Please note that all values here are machine-learned estimates of the indicated method's results, not actual calculations or measurements. Some random noise has been added.

With exchange and correlation described by estimated r²SCAN, the bulk-to-interface segregation energy for interstitial oxygen located at the Si (110)/Gd3Si5 boundary (remark: an idealized interface) is -1.34 eV.
Within estimated r²SCAN, the segregation energy (minimum dopant energy over interface sites minus its energy within the semiconductor) for nitrogen on the Si sublattice where Sc2Pt (relaxed from COD 2106085) meets Si (100) (remark: an idealized interface) comes to about -3.27 eV.
Note on magnesium at a site normally held by Si at the interface that Si (100) forms with NiGe (MnP type) (remark: an idealized interface): energy of segregation (dopant at the optimal interface site minus dopant in the semiconductor) with estimated r²SCAN is -3.1 eV.
For the Ga_Si substitutional defect at the boundary between Si (111) and a film of Ga (remark: an idealized interface), the interfacial dopant segregation energy at the estimated r²SCAN level of theory is -0.5 eV.
We report the estimated r²SCAN interface segregation energy (lowest-energy interface site minus semiconductor bulk site) for an extra niobium atom between lattice sites at the junction of ZrW2 (relaxed from COD 1540828) and Si (111) (remark: an idealized interface) as -2.90 eV.
As for the Zn (hcp)/Si (100) heterointerface hosting an interstitial copper atom (remark: an idealized interface), the interface segregation energy (lowest-energy interface site minus semiconductor bulk site) with estimated r²SCAN comes out at -1.4 eV.
